Estimates, from a fitted model

# ML-estimated band gap E_g [electron volts]; ML-estimated energy of formation [eV atom⁻¹]; ML-estimated atomic volume Ω [Å³]
Lu0.26Tb0.74VO4 = 3.55 -3.17 13.44
NaP2Se8Tl = 1.98 -0.34 27.5
CdSe7Si2Sr2 = 2.83 -1.23 26.9
SrAg2Sn0.9Ti0.1O4 = 2.54 -1.63 15.14
As4Pb8.91Tl0.09S15 = 1.63 -0.38 25.4
Cs2Ga5.64Al0.36Ge3Te14 = 1.19 -0.49 33.8
Yb0.08Lu1.92O3 = 5.62 -3.92 14.08
OF0.5I0.5 (P-1) = 4.02 -0.68 15.42
EuHgSe4Sn = 1.79 -0.94 28.7
Ga1.31Cu0.69S2.65 = 1.60 -0.77 19.70
GaH3 = 5.73 0.17 13.24
LaZn2.85Mg0.15Sb3 = 0.13 -0.50 25.9
TcBi2.7Gd0.3O8 = 2.26 -1.55 15.00
As6O21Pd3Tb2 = 2.21 -1.74 13.83
BaZnS2 (Pmc21) = 3.36 -1.72 24.4
Rb2ZnWBr8 = 1.78 -1.24 32.4
Ga0.2B0.8N = 5.50 -1.13 7.88
K0.9Rb0.1F = 10.24 -2.94 19.68
Cd0.7Ba0.3S (P63mc, #186) = 2.75 -1.26 26.0
Gd2Na5P3Se10 = 2.12 -1.12 25.3
Cu2Te0.25S4.75 = 1.52 -0.15 19.67
LiIn0.98Na0.02Te2 = 1.83 -0.70 32.1
GaN0.97As0.03 = 2.94 -0.70 11.70
TiCd0.06Ni0.94W0.028O3 = 2.51 -2.46 10.09